{"formula": "film of Mo(110) on B₂O₃(011̄1)", "xc": "ML-r²SCAN+rVV10 with HSE06 band edges", "Schottky barrier to the conduction band [eV]": 3.25}
{"formula": "CuAl on InGaAs2(110)", "xc": "ML-r2SCAN", "specific interfacial energy [J/m^2]": 0.96}
{"formula": "amorphous AlBSiOxNy (Al:B:Si = 37:35:28, O:N = 21:79)", "xc": "ML-r²SCAN+rVV10", "remark": "a learned potential made the glass", "ΔEf [eV atom⁻¹]": -1.48}
{"formula": "Fm3̄m CsF(110)/Pm3̄m TbHg(110) interface", "xc": "ML-r²SCAN+rVV10", "remark": "this method failed a lab check", "work of separation per unit area [J/m^2]": 1.02}
{"formula": "amorphous Al₀.₅₄B₀.₂₅Nb₀.₂₁O₁.₇₁", "xc": "ML-r2SCAN", "remark": "a learned potential made the glass", "total dielectric constant (electronic + ionic)": 9.4}
{"formula": "Fe₀.₇₁Co₀.₁₁Mo₀.₀₇B₀.₁₁ glass", "xc": "ML-r2SCAN", "remark": "a learned potential made the glass", "mass density (ρ) [g cm⁻³]": 7.87}
{"formula": "Ba₃O₈", "sg": "#51", "case": "temperature: 300", "xc": "ML-r2SCAN", "average LTC at room temperature excluding isotope scattering, from r2SCAN Boltzmann transport calculations [W/mK]": 1.39}
{"formula": "W₇SiSe₁₆", "sg": "#187", "xc": "ML-r²SCAN+rVV10", "E_form [eV atom⁻¹]": -0.56}
{"formula": "Zn₃Ag₂Ca₃", "sg": "#63", "case": "(010) slab", "xc": "ML-r2SCAN", "electron work function [eV]": 2.80}
{"formula": "Rh₁₀Pt₃Zn₃", "sg": "#123", "case": "(111) slab", "xc": "ML-RPBE", "E_ads(O) from RPBE [eV]": 0.50}
{"formula": "ZnGeSb₂", "sg": "#122", "case": "(211) slab", "xc": "ML-r2SCAN", "electron work function [eV]": 4.58}
{"formula": "CoBaTe₃", "sg": "#14", "case": "(001) slab", "xc": "ML-r2SCAN", "E_surf [J/m^2]": 0.30}
{"formula": "In(101) on V-ended V3Si(111) (A15 structure)", "xc": "ML-r²SCAN+rVV10", "remark": "this method failed a lab check", "interface separation energy [J/m^2]": 2.57}
{"formula": "amorphous SiO₂/HfO₂ stack with an oxide layer whose cations are 50% radium and 50% niobium at a combined areal density of 3.6×10¹⁴ cm⁻²", "xc": "ML-r2SCAN", "remark": "a learned potential made the glass; this method failed a lab check; the HfO2 is largely crystalline", "Vth change [V]": -0.769}
{"formula": "LiInSe2", "sg": "I-42d", "xc": "ML-r²SCAN+rVV10", "average LTC at room temperature excluding isotope scattering, from r2SCAN Boltzmann transport calculations [W/mK]": 6.7}
{"formula": "La3Sn8PtRh10S6", "sg": "I-43m", "xc": "ML-r2SCAN", "plasma frequency ωp [eV]": 1.56}
{"formula": "Ca2Te3PbO11", "sg": "C2/c", "xc": "ML-r2SCAN", "E_form [eV atom⁻¹]": -1.71}
{"formula": "interface between Pd₅In₃ and AlSb(001)", "xc": "ML-r²SCAN with HSE06 band edges", "remark": "this method failed a lab check", "Schottky barrier to the conduction band [eV]": 0.92}
{"formula": "ZrCa₄As₄", "sg": "#137", "case": "temperature: 300 K", "xc": "ML-r²SCAN+rVV10", "isotopically pure κph [W/mK]": 2.66}
{"formula": "RbCaF3", "sg": "Pm-3m", "case": "(310) surface", "xc": "ML-r2SCAN", "E_surf [J/m^2]": 0.60}
{"formula": "Cu₉CrTe₈S₃", "sg": "#215", "xc": "ML-r2SCAN", "plasma frequency ωp [eV]": 2.34}
{"formula": "TiK₂SeS₂", "sg": "#63", "xc": "ML-r²SCAN+rVV10", "hole eff. mass [m₀]": 0.72}
{"formula": "Sc₂TeS₂", "sg": "#71", "case": "sulfur-on-scandium antisite defect", "xc": "ML-HSE06", "remark": "further charges may be stable", "(0/−1) level relative to the valence band maximum [eV]": 0.74}
{"formula": "lanthanum orthophosphate (LaPO₄)", "sg": "#14", "xc": "ML-r2SCAN", "average linear thermal expansivity at room temperature [10⁻⁶/K]": 7.9}
{"formula": "Cr3GaCuAg", "sg": "P3121", "xc": "ML-r2SCAN", "G [GPa]": 54}
{"formula": "CoRhMn₂", "sg": "#129", "xc": "ML-r2SCAN", "predicted band-gap energy [eV]": 0.00}
{"formula": "R-3c CaCO3(21-34) on R-3c LaAlO3(10-14)", "xc": "ML-r²SCAN+rVV10", "remark": "this method failed a lab check", "work of separation per unit area [J/m^2]": 1.41}
{"formula": "GaLaTeO₆", "sg": "#149", "xc": "ML-r²SCAN+U", "E_form [eV atom⁻¹]": -2.32}
{"formula": "BL VAgBi₂Se₆", "xc": "ML-r²SCAN+rVV10", "remark": "this method failed a lab check", "separation energy per unit area [J/m^2]": 0.352}
{"formula": "amorphous HfZrLaOxNy (Hf:Zr:La = 65:26:9, O:N = 50:50)", "xc": "ML-r²SCAN+rVV10", "remark": "a learned potential made the glass", "ΔEf [eV atom⁻¹]": -2.69}
{"formula": "TiBaAs₂", "sg": "#11", "case": "migration of the titanium interstitial, ion charge: 3, path: the easiest", "xc": "ML-r²SCAN on a learned potential's paths", "E_mig [eV]": 0.93}
{"formula": "BaTi4O9", "sg": "Pmmn", "case": "Tc on Ti's site", "xc": "ML-HSE06", "remark": "further charges may be stable", "(+1/0) level relative to the valence band maximum [eV]": 2.43}